Surrogate-model predictions

ML-predicted r²SCAN run on CdTe (space group F-43m), C migration by the interstitial mechanism, zinc-blende, charge -1 finished: migration barrier = 0.74 eV
ML-HSE run on m-ZrO2, complex of a vanadium interstitial defect and silicon on the zirconium site (remark: shallow levels aren't counted) finished: transition level ε(+3/+2) measured from the VBM = 2.52 eV
ML-estimated HSE run on MgO (magnesium oxide), chlorine interstitial migration, singly positive finished: migration barrier = 1.74 eV
ML-HSE run on monoclinic HfO2 (space group P21/c), Cu on Hf's site next to Y on Hf's site (remark: shallow levels aren't counted) finished: transition level ε(0/-1) measured from the VBM = 0.89 eV